| Compound | Symmetry | Functional | Result |
|---|---|---|---|
| Ga2GeS | I-42d | ML-r2SCAN | electronic part of the relative permittivity (ε_el) 11.2 |
| CdZnGe2P4 | I-4 | ML-r2SCANh | electronic part of the relative permittivity (ε_el) 10.0 |
| Li4Bi2Au3F24 | P-1 | ML-HSE06 | electronic part of the relative permittivity (ε_el) 2.61 |
| Tl2CeO3 | C2/c | ML-r2SCAN | clamped-ion permittivity ε_∞ computed with the r2SCAN functional 6.65 |
| langbeinite-type Tl2Mg2(MoO4)3 | - | ML-HSE06 | electronic part of the relative permittivity (ε_el) 3.36 |
| CaZnNi2P4O14 | P21 | ML-HSE06, on the structure from r2SCAN+U | electronic part of the relative permittivity (ε_el) 2.83 |
| fluorite-type radium difluoride | - | ML-HSE06 | electronic part of the relative permittivity (ε_el) 2.27 |
| YBe3ZnInO7 | P-1 | ML-r2SCAN | clamped-ion permittivity ε_∞ computed with the r2SCAN functional 3.61 |
| Rb2Cu3O4 | C2/m | ML-HSE06 | electronic part of the relative permittivity (ε_el) 3.82 |
| Ca2NbNi4O11 | C2 | ML-HSE06 | electronic part of the relative permittivity (ε_el) 4.96 |
| MgB2C2 | P-31m | ML-r2SCAN | clamped-ion permittivity ε_∞ computed with the r2SCAN functional 8.1 |
| BaH2GeS4 | I222 | ML-HSE06 | electronic part of the relative permittivity (ε_el) 4.17 |
| In3V2F9 | P1 | ML-HSE06 | electronic part of the relative permittivity (ε_el) 3.32 |
| Ca9Al5Sb7P4 | Iba2 | ML-r2SCAN | clamped-ion permittivity ε_∞ computed with the r2SCAN functional 9.6 |
| CsYGeS4 | P21 | ML-r2SCANh | electronic part of the relative permittivity (ε_el) 4.19 |
| TlY15O8F32 | P1 | ML-r2SCAN | clamped-ion permittivity ε_∞ computed with the r2SCAN functional 2.88 |